I-42d MgGeAs2(001)/R-3m RbNdO2(10-14) interface / ML-r2SCAN+rVV10 (remark: this method failed a lab check) / work of separation: 0.8 J m-2
P-6m2 MoP(0001) on P-43m Cu3NbS4(100) / ML-r2SCAN+rVV10 (remark: this method failed a lab check) / work of separation: 2.3 J m-2
Pm-3m ScAl3(111) on P-6m2 MoP(10-11) / ML-r2SCAN+rVV10 (remark: this method failed a lab check) / work of separation: 3.2 J m-2
Fm-3m NbN(100)/Fd-3m Si(110) interface, coincidence cell 4 / ML-r2SCAN+rVV10 (remark: this method failed a lab check) / work of separation: 1.9 J m-2
Cmcm Pd3Te2(010)/R-3m KLuS2(10-11) interface, coincidence cell 2 / ML-r2SCAN+rVV10 (remark: this method failed a lab check) / work of separation: 0.8 J m-2
P2/c GdTaO4(001)/Fd-3m NdPt2(100) interface / ML-r2SCAN+rVV10 (remark: this method failed a lab check) / work of separation: 1.9 J m-2
Cmmm BiTi8O7(010)/P63/mmc Ru(10-10) interface, coincidence cell 3 / ML-r2SCAN+rVV10 (remark: this method failed a lab check) / work of separation: 3.7 J m-2
P-6m2 NbN(10-10)/P-3m1 HfS2(0001) interface / ML-r2SCAN+rVV10 (remark: this method failed a lab check) / work of separation: 0.3 J m-2
P-3m1 CaI2(0001)/Pnnm FeSe2(101) interface / ML-r2SCAN+rVV10 (remark: this method failed a lab check) / work of separation: 0.2 J m-2
C2/m Lu2Si2O7(110)/P-43m Cu3NbS4(100) interface / ML-r2SCAN+rVV10 (remark: this method failed a lab check) / work of separation: 0.8 J m-2
R-3 CaSnF6(01-12)/P-62m TaN(10-10) interface / ML-r2SCAN+rVV10 (remark: this method failed a lab check) / work of separation: 2.6 J m-2
P63/mmc AuSn(10-11)/Pnnm InS(100) interface / ML-r2SCAN+rVV10 (remark: this method failed a lab check) / work of separation: 0.7 J m-2
I41/a SrZnF4(001) on P42/mnm IrO2(100) / ML-r2SCAN+rVV10 (remark: this method failed a lab check) / work of separation: 1.8 J m-2
P4/nmm HfSiS(001)/Fm-3m ThP(100) interface / ML-r2SCAN+rVV10 (remark: this method failed a lab check) / work of separation: 1.0 J m-2
P42/m PdS(101)/P4/nmm NaMgAs(001) interface / ML-r2SCAN+rVV10 (remark: this method failed a lab check) / work of separation: 0.9 J m-2
C2/m As2Te3(001) on F-43m InP(100) / ML-r2SCAN+rVV10 (remark: this method failed a lab check) / work of separation: 0.7 J m-2
F-43m InAs(110)/P4/nmm TmOI(001) interface / ML-r2SCAN+rVV10 (remark: this method failed a lab check) / work of separation: 0.2 J m-2
P-3m1 Ge2Sb2Te5(0001)/P4/mmm FeNi(001) interface, coincidence cell 3 / ML-r2SCAN+rVV10 (remark: this method failed a lab check) / work of separation: 1.9 J m-2
C2/c PrNbO4(010)/Fm-3m CaSe(100) interface / ML-r2SCAN+rVV10 (remark: this method failed a lab check) / work of separation: 0.7 J m-2
P63/mmc CrSb(10-10)/F-43m GaSb(110) interface / ML-r2SCAN+rVV10 (remark: this method failed a lab check) / work of separation: 1.2 J m-2
Pnma Li3PO4(101)/F-43m InP(110) interface / ML-r2SCAN+rVV10 (remark: this method failed a lab check) / work of separation: 0.5 J m-2
P6/mmm YSi2(10-10)/I-42d CuGaSe2(110) interface, coincidence cell 2 / ML-r2SCAN+rVV10 (remark: this method failed a lab check) / work of separation: 0.8 J m-2
Pa-3 PtAs2(100)/Pm-3m SrTiO3(100) interface / ML-r2SCAN+rVV10 (remark: this method failed a lab check) / work of separation: 0.8 J m-2
Fm-3m Tl2PtCl6(111)/Fddd RuAl2(111) interface / ML-r2SCAN+rVV10 (remark: this method failed a lab check) / work of separation: 1.2 J m-2